Machine-learning estimates, not calculations

Crystal	Functional	Remark	Work of separation [J/m²]
Fd-3m HfW2(110) on P2/c InTaO4(010)	surrogate r2SCAN+rVV10	this method failed a lab check: work of separation	2.77
Pm-3m ZrRh3(110) on I-42d CuAlSe2(101)	surrogate r2SCAN+rVV10	this method failed a lab check: work of separation	2.38
Cd(0001) on top of N-terminated Ti3AlN(111) (antiperovskite type)	surrogate r2SCAN+rVV10	this method has passed no lab check, and failed one on pairs that react	1.5
Re(10-10) [P63/mmc] deposited on Mo2C(010) [Pbcn]	surrogate r2SCAN+rVV10	-	5.22
LaPd3(110) [Pm-3m] deposited on SnO2(110) [P42/mnm]	surrogate r2SCAN+rVV10	this method failed a lab check: work of separation	2.07
Na(111) [Im-3m] deposited on CrGeTe3(0001) [R-3]	surrogate r2SCAN+rVV10	this method failed a lab check: work of separation	0.63
Be(10-10) [P63/mmc] deposited on Ta5B6(010) [Cmmm]	surrogate r2SCAN+rVV10	-	4.59
V2AlC(10-10) [P63/mmc] deposited on BaMg2As2(0001) [P-3m1]	surrogate r2SCAN+rVV10	this method failed a lab check: work of separation	0.91
VTc(110) [Pm-3m] deposited on Cu2CdSnTe4(001) [I-42m]	surrogate r2SCAN+rVV10	this method failed a lab check: work of separation	2.16
HfMo2(110) [Fd-3m] deposited on CsF(110) [Fm-3m]	surrogate r2SCAN+rVV10	this method failed a lab check: work of separation	0.94
NbAu2(10-10) [P6/mmm] deposited on LaCuOS(101) [P4/nmm]	surrogate r2SCAN+rVV10	this method failed a lab check: work of separation	2.57
Pm-3n V3Ge(100) on P63/mmc TiSe(10-10)	surrogate r2SCAN+rVV10	-	2.45
VN(100) [Fm-3m] deposited on TaP(001) [I41md]	surrogate r2SCAN+rVV10	-	3.57
Pnma SrRuO3(010) on Fm-3m PrN(100)	surrogate r2SCAN+rVV10	this method failed a lab check: work of separation	2.83
Nb2Se3(10-1) [P21/m] deposited on LaPb3(110) [Pm-3m]	surrogate r2SCAN+rVV10	-	1.03
R-3c Zr3O(10-11) on Pnma Ir3Si4(100)	surrogate r2SCAN+rVV10	-	4.18
Te2O5(100) [P21] deposited on MoTe2(0001) [P63/mmc]	surrogate r2SCAN+rVV10	-	0.35
SnSe2(0001) [P-3m1] deposited on NaYS2(0001) [R-3m]	surrogate r2SCAN+rVV10	-	0.4
BeS(100) [F-43m] deposited on SiO2(001) [P41212]	surrogate r2SCAN+rVV10	-	2.94
Hf5Ge3(10-10) [P63/mcm] deposited on ZnGeAs2(110) [I-42d]	surrogate r2SCAN+rVV10	this method failed a lab check: work of separation	2.57
Nb2AlC(0001) [P63/mmc] deposited on RbDyO2(0001) [R-3m]	surrogate r2SCAN+rVV10	this method failed a lab check: work of separation	0.48
Ac(111) [Fm-3m] deposited on Ni3Se2(10-11) [R32]	surrogate r2SCAN+rVV10	-	2.26
TaS2(0001) [P63/mmc] deposited on WP2(111) [Cmc21]	surrogate r2SCAN+rVV10	-	1.07
C2/c LaNbO4(110) on P-3m1 CaZn2P2(0001)	surrogate r2SCAN+rVV10	-	0.84
NbP(101) [I41md] deposited on CrI3(0001) [R-3]	surrogate r2SCAN+rVV10	this method failed a lab check: work of separation	0.51
CaAg(010) [Cmcm] deposited on TaSi2(10-10) [P6422]	surrogate r2SCAN+rVV10	-	2.11
SrCaGe(101) [Pnma] deposited on KAlF4(102) [P4/mbm]	surrogate r2SCAN+rVV10	-	0.69
CuSe2(001) [Pnnm] deposited on ZrIr3(100) [Pm-3m]	surrogate r2SCAN+rVV10	-	3.59
Pm-3m Ti3AlC(100) on C2/m Ga4GeO8(001)	surrogate r2SCAN+rVV10	this method failed a lab check: work of separation	2.65
Ta(110) [Im-3m] deposited on V2AlC(10-10) [P63/mmc]	surrogate r2SCAN+rVV10	-	3.63
Cmcm BaPd(010) on Fm-3m CsH(110)	surrogate r2SCAN+rVV10	this method failed a lab check: work of separation	0.4
Nb(110) [Im-3m] deposited on V2MoO8(010) [Cmm2]	surrogate r2SCAN+rVV10	this method failed a lab check: work of separation	3.95